Machine-learning estimates, not calculations

{"compound": "1T'-MoTe2 (001) covered by tetragonal TaAs (101)", "method": "ML-estimated r2SCAN+rVV10", "W_sep [J m-2]": 0.83}